Surrogate-model predictions

Q: What does ML-predicted r2SCAN+rVV10 give for a ZrO2(001) [P4_2/nmc]/Sc2O2S(0001) [P6_3/mmc] junction?
A: The work per unit area to separate the interface into two free surfaces is 1.2 J/m^2.